Q: What does ML-DFT-r2SCAN give for VAu2 on SiGe(001)?
A: The interface energy is 0.6 J/m².